| Formula | Symmetry | Theory | Elastic constant (C11) [GPa] |
|---|---|---|---|
| TiCuAu | P3 | ML-DFT (r2SCAN) | 237 |
| Ga5P3Se3 | Pmm2 | ML-DFT (r2SCAN) | 139 |
| CaHf3Se8 | R-3m | ML-r2SCAN+rVV10 | 94 |
| WPd15Ag6Cu9Ti5 | Cmmm | ML-DFT (r2SCAN) | 229 |
| Ho2In | P63/mmc | ML-DFT (r2SCAN) | 103 |
| ZnLiRbTe2 | C2/m | ML-DFT (r2SCAN) | 41 |
| Ti11CaO20 | Cm | ML-r2SCAN+U | 254 |
| MnVBi2As2Rh5 | Imm2 | ML-DFT (r2SCAN) | 191 |
| WGa12Ta3 | Cmmm | ML-DFT (r2SCAN) | 249 |
| Pd3ScIn2 | P4/mmm | ML-DFT (r2SCAN) | 157 |
| CaScAu2Ir | P-4m2 | ML-DFT (r2SCAN) | 143 |
| Ru2TiSr | Pmm2 | ML-DFT (r2SCAN) | 177 |
| Al3PdNi2Hf3 | P-62m | ML-DFT (r2SCAN) | 254 |
| BaBSbO5 | P3121 | ML-DFT (r2SCAN) | 163 |
| HfTi5 | Cmmm | ML-DFT (r2SCAN) | 158 |
| SnDy5Pd2 | Cmcm | ML-DFT (r2SCAN) | 101 |
| ZrGd2O5 | Cmcm | ML-DFT (r2SCAN) | 234 |
| InCr24Mn2 | I4/mmm | ML-DFT (r2SCAN) | 230 |
| In5Hf6SbTe13 | P-43m | ML-r2SCAN+rVV10 | 68 |
| In2Ru | Fm-3m | ML-DFT (r2SCAN) | 163 |
| CsMg6Co3SiH24 | P21/m | ML-DFT (r2SCAN) | 65 |
| CuSi10Ni8Ir | P21/c | ML-DFT (r2SCAN) | 292 |
| Mg2Sb2O7 | P-1 | ML-DFT (r2SCAN) | 249 |
| K3As | P63/mmc | ML-r2SCAN+rVV10 | 28 |
| Ir35Al31Ta12 | P21/c | ML-DFT (r2SCAN) | 386 |
| BiNi4La2Ge3 | P-4m2 | ML-DFT (r2SCAN) | 173 |
| CrZn3Be6Mg3Se14 | I-42m | ML-r2SCAN+rVV10 | 97 |
| Co3Mn3Ca7B10 | C2/m | ML-DFT (r2SCAN) | 183 |
| Au4Zn8Al3MnCa8 | C2 | ML-DFT (r2SCAN) | 88 |
| MgZr | Amm2 | ML-DFT (r2SCAN) | 113 |
| GaBiTeO6 | P-31c | ML-DFT (r2SCAN) | 281 |
| SnHf2N | P63/mmc | ML-DFT (r2SCAN) | 248 |